Y3CoAl in P21/c; ML-r2SCAN, quasi-harmonic to first order; α_V/3 at room temperature (r2SCAN): 10.6 ×10⁻⁶ K⁻¹
K3PO4·3H2O in #146; ML-r²SCAN; hole effective mass m_h*: 27.6 mₑ